As2H5K5Rb2 [#58] / ML-r²SCAN+rVV10 / m*_h,∥c 5.8 m_0
BrCdI2K [#2] / ML-r²SCAN+rVV10 / m*_h,∥c 3.1 m_0
Cs3F3O6W2 [#194] / ML-DFT-r2SCAN / m*_h,∥c 10.2 m_0
As4Cs6W [#186] / ML-r²SCAN+rVV10 / m*_h,∥c 1.73 m_0
Cs2O9UV2 [#4] / ML-DFT-r2SCAN / m*_h,∥c 6.7 m_0
LiGd3SiS7 [Cmcm] / ML-DFT-r2SCAN / m*_h,∥c 2.32 m_0
Mg2O6V [#136] / ML-r²SCAN+U / m*_h,∥c 3.1 m_0
Ac2MgO2Se2 [#115] / ML-DFT-r2SCAN / m*_h,∥c 3.6 m_0